Estimates, from a fitted model

For each compound: ML-estimated linear thermal expansion coefficient [10⁻⁶/K]; ML-estimated shear modulus [GPa]; ML-estimated polycrystalline Young's modulus [GPa]; ML-estimated polycrystalline bulk modulus [gigapascals]
Ti3GeCO: 9 110 274 188
MnCo1.81B0.19O4: 11 60 155 172
CrFeNiGe: 15 53 146 172
LiLaO2 (Pna2_1, No. 33): 15 49.1 127 96
MnSnRuS: 12 44.7 115 104
Ca2Er2Si3Se7S4: 12 21.7 55 44.2
Ag0.83Ge0.17: 21 25.7 77 95
DyO13: 24 10.8 28.0 18.2
CsZnBe3F9: 18 19.5 48.3 28.1
Rb4PbO4: 24 11.6 31.3 31.4
VFeCoNi: 13 86 229 181
Mn2CdCu2O7 (P-42_1m, No. 113): 9 56 146 152
Fe1.7Ga0.3O0.91: 13 66 177 176
Pt0.05Rh0.95: 9 137 342 267
La2Co2S2O3: 12 45.7 119 90
Ba3Tb2Te6: 13 18.6 46.8 34.4